Rough figures, taken from calculations and perturbed at random.

With approximate DFT-r2SCAN, the metastable transition level above valence band (+2/+1) for a vacancy–H defect pair (v<sub>N</sub>–H<sub>i</sub>) in wurtzite GaN (No. 186) (remark: the atom fills the vacancy) is about 1.92 eV.
The approximate r2SCAN with HSE06 band edges number for the electron barrier of Nb2AlC on InGaAs2(001) (remark: this method failed its lab check) is about -0.05 eV.
The approximate r2SCAN with HSE06 band edges data give the hole barrier for the interface between Rh<sub>3</sub>Zn and ZrO<sub>2</sub> (remark: a learned potential made the glass; doubtful) as 4.02 eV.
The electron barrier for the NaF(001)–AgMg(110) interface, according to approximate r2SCAN+rVV10 with HSE06 band edges, is about 2.62 eV.
As for diffusion of the N<sub>C</sub>-v<sub>C</sub> complex in diamond-cubic C (No. 227, q=-1, unpaired electrons: 2) (remark: If the spin changes on the way, to 0 unpaired electrons, the barrier in r2SCAN could be as low as 5.76 eV; If the spin changes on the way, to 0 unpaired electrons, the barrier in HSE06 could be as low as 6.05 eV, or lower if opposite spins part), the top of the highest hop in which the guest moves with approximate DFT-HSE06 comes out at about 4.35 eV.
For a N–H defect pair (N<sub>O</sub>–H<sub>i</sub>) in cuprite Cu<sub>2</sub>O, we find the approximate DFT-HSE06 binding energy (positive if they attract) (between neutral defects) to be 2.02 eV.
For reference, the approximate DFT-HSE06 binding energy (positive if they attract) (Fermi level at the conduction band's bottom) for an Al–Ge defect pair (AlSi–GeSi) in 4H-SiC is -0.9 eV.
Using approximate DFT-HSE06, we find that the transition level below conduction band (-2/-3) for a F–vacancy defect pair (FO–VO) in A-La<sub>2</sub>O<sub>3</sub> is 0.00 eV.
The approximate DFT-HSE06 value of the metastable transition level below conduction band (-2/-3) for F on O's site next to a vacancy of Hf in monoclinic HfO2 (P21/c) is about 3.73 eV.
The approximate DFT-r2SCAN prediction for the unrelaxed work of separation of largely disordered Ba3Ta on amorphous ZrO2 with 4.5 O/nm² between them (remark: a learned potential made the glass) is 3.7 J/m².
In approximate r2SCAN (VASP, relaxed), the segregation energy from the bulk associated with In for Si in plane 4 (site 1, with 4 Si as neighbours) at a contact of amorphous Pt0.50Si0.50 on Si, sample 1 is about -0.2 eV.
Method: approximate DFT-HSE06; property: binding energy (positive if they attract) (between neutral defects); structure: a Be–O defect pair (BeSi–OC) in 4H-SiC; value: 5.89 eV.
With approximate DFT-r2SCAN, the metastable transition level above valence band (+2/+1) for C on O's site next to Ti on Zr's site in monoclinic ZrO2 (P21/c) is about 2.4 eV.
Checked the approximate r2SCAN+rVV10 with HSE06 band edges electron barrier for the La-terminated La<sub>2</sub>SiO<sub>5</sub>(010)–Cr(110) interface and got about 2.32 eV.
The approximate DFT-r2SCAN data give the partition energy (inside Si0.75Ge0.25 less inside Si) for B in place of Ge or Si at the interface of Si0.75Ge0.25 on Si(001) (1.69×10¹⁴ per cm²) (remark: the alloy is an ordered stand-in) as -0.1 eV.
